# ML estimates for materials that may not exist

1. HfSrYOxNy glass (Hf:Sr:Y = 58:33:9, O:N = 8:92): ML-r2SCAN with HSE06's shift (remark: a learned potential made the glass; this method failed a lab check) estimated E_g (Tauc) 2.8 eV
2. P–Se glass (25 at.% P and 75 at.% Se): ML-r2SCAN with HSE06's shift (remark: a learned potential made the glass; this method failed a lab check) estimated E_g (Tauc) 1.6 eV
3. Hf0.48Zr0.25Al0.16Nb0.11O1.975 glass: ML-r2SCAN with HSE06's shift (remark: a learned potential made the glass; this method failed a lab check) estimated E_g (Tauc) 4.5 eV
4. Al0.46Hf0.39Na0.15O1.545 glass: ML-r2SCAN with HSE06's shift (remark: a learned potential made the glass; this method failed a lab check) estimated E_g (Tauc) 5.8 eV
5. In0.67Sn0.15Sr0.1Si0.08O1.565 glass: ML-r2SCAN with HSE06's shift (remark: a learned potential made the glass; this method failed a lab check) estimated E_g (Tauc) 2.5 eV
6. amorphous Ge54Si6Te37S3: ML-r2SCAN with HSE06's shift (remark: a learned potential made the glass; this method failed a lab check) estimated E_g (Tauc) 0.4 eV
7. SiZrOxNy glass (Si:Zr = 87:13, O:N = 70:30): ML-r2SCAN with HSE06's shift (remark: a learned potential made the glass; this method failed a lab check) estimated E_g (Tauc) 4.2 eV
8. ZrAlYBOxNy glass (Zr:Al:Y:B = 49:29:11:11, O:N = 78:22): ML-r2SCAN with HSE06's shift (remark: a learned potential made the glass; this method failed a lab check) estimated E_g (Tauc) 3.9 eV